* I4/mmm ZrH2(101) on I-43d Cu15Si4(100): ML-r2SCAN+rVV10 (remark: this method failed a lab check) W_sep 2.40 J/m²
* KMoSbO6 in Fmm2, temperature: 300: ML-r2SCAN average LTC at 300 K excluding isotope scattering, from r2SCAN Boltzmann transport calculations 1.67 W m-1 K-1
* ScSiAs in No. 129: ML-r2SCAN heat of formation -0.76 eV per atom
* K4CuIn5Te10 in No. 2: ML-r2SCAN+rVV10 G-modulus 9.7 GPa
* CdP4 in No. 14, C atom occupying a P lattice site (C_P), in the growth regime where the defect forms most readily: ML-r2SCAN with HSE06 band edges (remark: further charges may be stable) formation energy ΔEf with the Fermi level at the center of the bandgap 1.52 eV
* LiHoPo2 in R-3m, (10-14) surface, from the bulk band edges: ML-HSE06 (remark: 4f levels left out) ionization energy 4.71 eV
* AlVO(BO3) in No. 14: ML-r2SCAN+U G-modulus 101 GPa
* hexagonal AuSn(10-11) deposited on tetragonal MgTa2O6(100): ML-r2SCAN+rVV10 with HSE06 band edges (remark: this method failed a lab check) Ec − EF at the interface 0.50 eV
* Mo(110)/Nb-terminated Nb2AlC(0001): ML-r2SCAN+rVV10 (remark: this method failed a lab check) W_sep 5.43 J/m²
* hexagonal BN(0001)/hexagonal AcBr3(10-10): ML-r2SCAN+rVV10 with HSE06 band edges VBO (BN − AcBr3) 1.08 eV
* Mo in Im-3m, dilute Ca solute: ML-r2SCAN E_sol relative to the pure solute element 2.86 eV
* (1 0 0)-oriented cubic NiO surface: ML-RPBE DFT-RPBE adsorption energy E_ads of H 0.72 eV
* Y3Ge5 contact on F-terminated diamond(110): ML-r2SCAN areal energy density of the interface -4.70 J/m²
* (0 0 1)-oriented Li2PbSiS4 surface in No. 121: ML-r2SCAN surface energy per unit area 0.38 J/m²
* interface of SrSnO3 with CaSnO3, (001) orientation, at the in-plane lattice constant of SrTiO3: an ML model of a dielectric-dependent hybrid + spin-orbit coupling (remark: this method failed a lab check) CBO (CaSnO3 − SrSnO3) 0.39 eV
* Ca12MgAg6 in No. 204: ML-r2SCAN heat of formation -0.17 eV per atom
* interface of In0.8125Al0.1875P with In0.25Al0.625Ga0.125As, (001) orientation, at the in-plane lattice constant of GaAs: ML-HSE06 + spin-orbit coupling (remark: this method failed a lab check) CBO (In0.25Al0.625Ga0.125As − In0.8125Al0.1875P) 0.17 eV
* FeHg7As8P8 in P1: ML-HSE06 estimated band gap 0.05 eV
* Na3Li3BeS4 in P63mc: ML-r2SCAN ε∞ (r2SCAN) 3.63
* CaNb2Ni2 in I4/mmm: ML-r2SCAN heat of formation -0.06 eV per atom
* Cs2O2S in P3, (01-11) surface, from the bulk band edges: ML-r2SCAN+rVV10 ionization energy 2.85 eV
* Ti9InZn2 in No. 123: ML-r2SCAN bulk elastic modulus 109 GPa
* KNb0.5Sb0.5O3/BaZrO3 on BaZrO3(001): an ML model of a dielectric-dependent hybrid + spin-orbit coupling (remark: this method failed a lab check) VBO (KNb0.5Sb0.5O3 − BaZrO3) 0.22 eV
* K6Ni5F16 in Cm: ML-r2SCAN G-modulus 28.7 GPa